According to ML-r2SCAN meta-GGA, AlMg on an a-ZrO2 substrate, with 7 O/nm² at the interface (remark: a learned potential made the glass) has a work of separation W_sep without relaxation of 3.7 J/m2.